Estimates, from a fitted model

For each compound: ML-estimated lattice constant c [Å]; ML-estimated thermal conductivity [W/(m K)]
Li-Bi compound Li$_{5}$Bi$_{3}$ (space group P6$_{3}$/mcm, hexagonal), 8.1, 10
H$_{4}$INO$_{6}$Sb$_{4}$ (space group P6/mmm, hexagonal), 8.7, 1.2
lithium platinum oxide LiPt$_{2}$O$_{3}$ (space group R$\bar{3}$m, rhombohedral), 9.0, 8
Cd$_{3}$H$_{4}$Ir$_{2}$O$_{9}$ (space group P6$_{3}$cm, hexagonal), 7.3, 3.3
Sc-Fe-Sn compound Sc$_{6}$FeSn$_{2}$ (space group P$\bar{6}$2m, hexagonal), 3.97, 2.7
Ce2Ga9NiGe2 (space group P4/nmm), 14.9, 18
Fe$_{4}$Ga$_{3}$HoO$_{12}$ (space group R32, rhombohedral), 11.1, 4.7
V$_{2.15}$Ir$_{5}$Si$_{1.6}$Ge$_{0.4}$ (space group P4/mbm, tetragonal), 4.56, 3.0
Cl$_{2}$Sc$_{2}$Te (space group P$\bar{3}$m1, trigonal), 14.0, 5.4
Sr3Lu2H2O5 (space group I4/mmm), 19.4, 2.4
Ce-Rh-In compound Ce$_{26}$Rh$_{8}$In$_{9}$ (space group P4/mbm, tetragonal), 5.7, 1.0
gadolinium nickel germanide Gd$_{2}$NiGe$_{3}$ (space group P6/mmm, hexagonal), 6.5, 11
La-Al-Au compound LaAl$_{2}$Au$_{2}$ (space group I4/mmm, tetragonal), 10.0, 24
barium indium copper phosphide BaInCuP$_{2}$ (space group I4/mmm, tetragonal), 16.0, 2.1
YNi4Hg (space group P6/mmm), 5.1, 25
Pr$_{1.5}$Nd$_{1.5}$Mg$_{0.5}$SiS$_{7}$ (space group P6$_{3}$, hexagonal), 6.4, 0.9